Rough figures, taken from calculations and perturbed at random

At the approximate HSE06 level, Al on Ge's site next to P on Ge's site in α-quartz GeO2 in P3121 shows a ε(+1/0) referenced to the valence band edge of 1.27 eV.

At the approximate HSE06 level, a V_Si vacancy beside an Al_Si substitution in 3C-SiC (remark: Al_Si–v_Si(0) can rearrange into a lower defect; Al_Si–v_Si(-1) can rearrange into a lower defect; Al_Si–v_Si can rearrange into a lower defect) shows a ε(0/-1) referenced to the valence band edge of 0.27 eV.

At the approximate HSE06 level, Si on La's site next to interstitial H in hexagonal La2O3 shows an energy of the +2/0 transition above the valence band top of 4.04 eV.

At the approximate HSE06 level, La on Hf's site next to interstitial Cu in monoclinic HfO2 shows a binding energy (positive if they attract) (La_Hf(-1) + Cu_i(-1) → La_Hf–Cu_i(-2)) of 0.3 eV.

At the approximate HSE06 level, a complex of a C_Si substitution and phosphorus in place of one silicon atom in c-Si shows an energy of the +1/0 transition above the valence band top of 0.36 eV.

According to approximate HSE06, Si on Hf's site next to Ta on Hf's site in HfZrO4 in Pc (an ordered alloy) has a transition level above valence band (+1/-1) of 5.03 eV.

At the approximate HSE06 level, the Hf_Zr-V_O complex in monoclinic ZrO2 in P21/c shows a binding energy (positive if they attract) (Hf_Zr(0) + v_O(0) → Hf_Zr–v_O(0)) of 0.03 eV.

At the approximate HSE06 level, interstitial H beside P on the Se site in 2H-WSe2 in P63/mmc shows a binding energy (positive if they attract) (between neutral defects) of 2.5 eV.

According to approximate HSE06, the F-on-O substitution and the H_i defect side by side in zircon, ZrSiO4 has a ε(0/-1) above the valence band maximum of 5.63 eV.

At the approximate HSE06 level, a vacancy on the Ga site beside an O_N substitution in wurtzite GaN shows a transition level above valence band (-1/-2) of 2.12 eV.

According to approximate HSE06, a vacant B site paired with the C-on-N substitution at nearest-neighbour distance in cubic BN (remark: C_N–v_B(-3) may not be converged; C_N–v_B can rearrange into a lower defect) has a thermodynamic charge transition level (-2/-3) from the valence band of 4.37 eV.

At the approximate r2SCAN level, migration of interstitial argon in Y2O3 in Ia-3 (bixbyite, charge 0) shows a hopping barrier for long-range diffusion (in all three dimensions) of 1.87 eV.

According to approximate HSE06, the nearest-neighbour configuration of a single F atom replacing O and interstitial H in monoclinic Ga2O3 has a transition level below conduction band (+2/0) of 0.61 eV.

According to approximate r2SCAN, Ti(i), q = +2 in BeO (wurtzite, unpaired electrons: 2) has a migration barrier (within the (0 0 1) plane) of 0.71 eV.

According to approximate HSE06, Sn on the In sublattice in the first coordination shell of the S-on-As substitution in CuAu-type InGaAs2 (an ordered alloy) has a binding energy (positive if they attract) (S_As(+1) + Sn_In(+1) → S_As–Sn_In(+2)) of -0.72 eV.

According to approximate HSE06, a complex of Mg substituting for Al and N substituting for O in θ-Al2O3 (remark: Mg_Al–N_O(+3) has rearranged away from the named sites; the host may rearrange around Mg_Al–N_O(+3)) has an equilibrium binding energy at the valence band's top of 1.17 eV.